Formula  Method  Remark  Electron barrier [eV]
Mo3Ge on Ga2AsSb(110)  ML-r²SCAN with HSE06 band edges  this method failed a lab check  0.10
W5Si3 contact on Si (001)  ML-r²SCAN with HSE06 band edges  this method failed a lab check  0.59
MgRh on 4H-SiC(000-1)  ML-r²SCAN with HSE06 band edges  this method failed a lab check  1.74
MnSi contact on ZnTe (001)  ML-r²SCAN with HSE06 band edges  this method failed a lab check  1.33
MoNi4 on Ge(110)  ML-r²SCAN with HSE06 band edges  this method failed a lab check  0.57
Cu2As contact on AlN (0001)  ML-r²SCAN with HSE06 band edges  this method failed a lab check  2.18
LaIr2 contact on β-Ga2O3 (010)  ML-r²SCAN with HSE06 band edges  this method failed a lab check  0.52
PdSb2 contact on Si (001), with interfacial Sb  ML-r²SCAN with HSE06 band edges  this method failed a lab check  0.51
MoNi3 contact on c-BN (110)  ML-r²SCAN with HSE06 band edges  this method failed a lab check  3.02
Zr5Pb3 contact on InGaAs2 (110)  ML-r²SCAN with HSE06 band edges  this method failed a lab check  -0.16
RhO2 contact on Si (110)  ML-r²SCAN with HSE06 band edges  this method failed a lab check  0.57
Cr3Si contact on AlGaAs2 (110)  ML-r²SCAN with HSE06 band edges  this method failed a lab check  0.74
LaCu2 on SiGe(110)  ML-r²SCAN with HSE06 band edges  this method failed a lab check  0.65
Nb4N5 on GaSb(110)  ML-r²SCAN with HSE06 band edges  this method failed a lab check  0.47
VPd3 on CdS(0001)  ML-r²SCAN with HSE06 band edges  this method failed a lab check  0.11
α-FeSi2 contact on GaN (000-1)  ML-r²SCAN with HSE06 band edges  this method failed a lab check  -0.17
YC2 contact on BAs (001)  ML-r²SCAN with HSE06 band edges  this method failed a lab check  1.20
Tl on AlGaN2(0001)  ML-r²SCAN with HSE06 band edges  this method failed a lab check  1.19
RhTe contact on GaN (000-1)  ML-r²SCAN with HSE06 band edges  this method failed a lab check  1.90
TaC contact on ZnO (10-10)  ML-r²SCAN with HSE06 band edges  this method failed a lab check  -0.22
NbRh3 contact on c-BN (001)  ML-r²SCAN with HSE06 band edges  this method failed a lab check  3.47
Y5Sn3 contact on Ge (110)  ML-r²SCAN with HSE06 band edges  this method failed a lab check  0.52
YAu on Ge(110)  ML-r²SCAN with HSE06 band edges  this method failed a lab check  0.48
YZn3 contact on CdSe (000-1)  ML-r²SCAN with HSE06 band edges  this method failed a lab check  -0.13